Provenance: each value below was estimated by a machine-learned model emulating the named method, and none was calculated or measured. Some random noise has been added.

Estimated interface segregation energy for an interstitial Nb atom at the Pd2Si/Ge(111) interface (remark: an idealized interface) (estimated r2SCAN): -2.7 eV.
Using estimated HSE06, we find that the binding energy of the added interstitial for Ag at an interstitial site trapped by the C2V cluster in silicon (remark: all defects neutral) is 4.3 eV.
This section concerns F occupying one O site next to a single Sc atom replacing Zr in Hf0.5Zr0.5O2 in hafnia's polar orthorhombic form, with Hf and Zr in alternate (001) planes, whose pair binding energy (neutral charge states, negative if unbound) in estimated HSE06 is 5.06 eV.
Question: For a single Ga atom replacing Si at the interface that Si(001) forms with YPb2 (remark: an idealized interface), what is the best-site segregation energy (interface minus semiconductor interior) in estimated r2SCAN? Answer: -1.10 eV.
We consider the NiAl(110)-on-Ti-ended TiB2(0001) (aluminium diboride structure) interface carrying 13.8 atoms of Cl per square nanometre (remark: this method has passed no lab check, and failed one on pairs that react), for which the estimated r2SCAN+rVV10 interfacial work of separation is about 0.5 J/m2.
The short answer is that the estimated HSE06 neutral-state binding energy for the first-neighbour pair formed by As occupying one S site and a single S vacancy in bulk 2H-WS2 is 0.5 eV.
Using estimated HSE06, we find that the trap binding energy (last interstitial only, all species neutral, positive if trapped) for one Cr atom in an interstitial position attached to a vacancy decorated with three In on adjacent substitutional sites in silicon is about 1.5 eV.
When the Se-on-O substitution next to an extra Ti atom between lattice sites in InGaZnO4 is treated with estimated HSE06, the pairing energy (isolated neutral defects minus neutral pair, positive if bound) is -0.1 eV.
With exchange and correlation described by estimated HSE06, the binding energy for the nearest-neighbour pair of a single Ni atom replacing Si and one Pt atom in place of a host Si atom in SiGe, ordered as zinc blende (the real alloy is random) (remark: all defects neutral) is 0.2 eV.
The short answer is that the estimated HSE06 neutral-pair binding energy (positive when the pair is more stable than its separate neutral parts) for Li on the Ga sublattice and a vacant Ga site side by side in In0.5Ga0.5As, with In and Ga in alternate (001) planes (the real alloy is mostly random) is 1.39 eV.
For Bi(0001) on V-ended VB2(0001) (aluminium diboride structure) with H at an areal density of 9.7 nm^-2 where the two meet (remark: not checked against measurements), the separation energy per unit area (after relaxation, impurity kept on the side that minimizes the energy) at the estimated r2SCAN level of theory is 0.7 J/m2.
